Q: What does ML-r2SCAN+rVV10 give for amorphous As-S-Se-Te (27 at.% S, 22 at.% Se and 15 at.% Te, balance As) (remark: a learned potential made the glass)?
A: The formation energy is -0.01 eV/atom.

Task: estimate the ML-r2SCAN result for the a-ZrO2–SbZr interface (remark: a learned potential made the glass).
Answer: W_sep (unrelaxed) 1.77 J m-2

Task: estimate the ML-r2SCAN result for amorphous zinc indium gallium zirconium oxide (In/(Zn+In+Ga+Zr) = 0.24, Ga/(Zn+In+Ga+Zr) = 0.13, Zr/(Zn+In+Ga+Zr) = 0.13) (remark: a learned potential made the glass).
Answer: dielectric constant κ (static) 15.3

Task: estimate the ML-r2SCAN+rVV10 with HSE06 band edges result for RuAl(110) deposited on NaTaO3(001).
Answer: φBn 0.34 eV

Q: What does ML-HSE06 + spin-orbit coupling give for a Ge/Ga0.875In0.125As heterostructure on a (001) GaAs substrate (remark: this method failed a lab check)?
A: The electron barrier from Ge into In0.125Ga0.875As is -0.13 eV.

Task: estimate the ML-r2SCAN+rVV10 with HSE06 band edges result for a hexagonal C(0001) contact to monoclinic La2Si2O7(011) (remark: this method failed a lab check).
Answer: φBn 5.45 eV

Q: What does ML-HSE06 + spin-orbit coupling give for a Hg0.0625Zn0.9375S0.8125Te0.1875/GaSb0.25P0.75 heterostructure on a (110) Al0.6875Ga0.3125As substrate (remark: this method failed a lab check)?
A: The electron barrier from Hg0.0625Zn0.9375S0.8125Te0.1875 into GaP0.75Sb0.25 is 0.35 eV.

Task: estimate the ML-r2SCAN result for Na4Zn3Te5 (Pnma).
Answer: electronic part of the relative permittivity at the r²SCAN level 6.23

Q: What does ML-r2SCAN give for the Gd3V2N6 (114) surface (I4/mmm)?
A: The work function Φ is 3.15 eV.

Task: estimate the ML-r2SCAN with HSE06 band edges result for the H_i defect in SbBO3 (P21/c) (remark: further charges may be stable).
Answer: (+/0) thermodynamic transition level above the valence band edge 2.94 eV

Q: What does ML-r2SCAN+rVV10 with HSE06 band edges give for the O_i defect in Fe3F8 (P-1) (Δμ at the growth limit of lowest defect ΔHf) (remark: further charges may be stable)?
A: The formation energy for EF in the middle of the band gap is 2.09 eV.

Task: estimate the ML-r2SCAN result for CuAuMn (C2/m).
Answer: formation energy from the elements -0.17 eV/atom

Task: estimate the ML-r2SCAN+rVV10 with HSE06 band edges result for a hcp Er(0001) contact to tetragonal Ga2AsP(001) [zincblende (100)] (remark: this method failed a lab check; 4f levels left out).
Answer: φBn 0.95 eV

Task: estimate the ML-HSE06 + spin-orbit coupling result for an InP0.875As0.125/Ga0.25In0.75P heterostructure on a (001) In0.25Ga0.75As substrate (remark: this method failed a lab check).
Answer: electron barrier from InAs0.125P0.875 into In0.75Ga0.25P 0.15 eV

Q: What does ML-r2SCAN give for ThNCl (P4/nmm)?
A: The electronic part of the relative permittivity at the r²SCAN level is 5.51.

Q: What does ML-r2SCAN with HSE06 band edges give for Mg on Li's site in Li8Mg7BeP8 (P4/nmm) (remark: further charges may be stable)?
A: The (+/0) thermodynamic transition level above the valence band edge is 2.01 eV.

Task: estimate the ML-r2SCAN result for Sr15La4Sc6Se5O25 (P4/mmm).
Answer: low-frequency dielectric constant 20.5

Q: What does ML-r2SCAN+rVV10 give for 2L-CoTe2 (remark: this method failed a lab check)?
A: The ideal work of separation is 0.786 J m-2.

Task: estimate the ML-r2SCAN result for the rhodium–hafnium anti-site defect pair in Hf3Rh3C5 (P63/mmc) (charge: 0).
Answer: energy cost of swapping two nearby atoms 2.94 eV

Task: estimate the ML-r2SCAN+rVV10 result for P63/mmc Ru(10-11) on P-3m1 MgBr2(0001) (remark: this method failed a lab check).
Answer: work of separation W_sep 0.41 J m-2

Q: What does an ML model of a learned potential give for amorphous TeAlTiON (20.9 at.% Te, 14 at.% Al, 1.8 at.% Ti, 57 at.% O and 6.3 at.% N)?
A: The mass per unit volume is 4.14 g/cm^3.

Q: What does ML-RPBE give for the Nb3Mo5 (010) surface (Imm2)?
A: The C adsorption energy (RPBE) is 1.10 eV.

Task: estimate the ML-r2SCAN result for Sr2Se5Sc5 (Pmmm).
Answer: Drude plasma frequency 2.54 eV

Q: What does ML-r2SCAN give for a neutral O vacancy in Sc3Zr5O8 (R-3m) (O-rich)?
A: The E_f is 5.90 eV.

Q: What does ML-r2SCAN give for Ca4Cu2In5 (P2/m)?
A: The Drude plasma frequency is 4.88 eV.

Q: What does ML-r2SCAN give for TlSrGaF6 (P312)?
A: The hole mass is 1.73 m₀.

Q: What does ML-r2SCAN+rVV10 give for hexagonal WS2(0001) on top of tetragonal InBi(001) (remark: this method failed a lab check)?
A: The work of separation W_sep is 0.30 J m-2.

Task: estimate the ML-PBEsol result for Ca2Sc2Ti3Zn6Co2Cu4 (P-42m).
Answer: electron-phonon resistivity at 300 K 65 uOhm cm

Q: What does ML-r2SCAN give for RbZnGaMoO6 (I-42m)?
A: The low-frequency dielectric constant is 6.9.

Q: What does ML-r2SCAN give for Zr2CuGe4 (Cmcm)?
A: The estimated bandgap is 0.00 eV.

Q: What does ML-r2SCAN with HSE06's shift give for amorphous lanthanum silicon tantalum oxide (Si/(La+Si+Ta) = 0.27, Ta/(La+Si+Ta) = 0.13) (remark: a learned potential made the glass; this method failed a lab check)?
A: The estimated Tauc optical gap is 5.44 eV.

Task: estimate the ML-r2SCAN result for amorphous silicon tantalum scandium oxide (Ta/(Si+Ta+Sc) = 0.35, Sc/(Si+Ta+Sc) = 0.16) (remark: a learned potential made the glass).
Answer: formation energy -3.03 eV/atom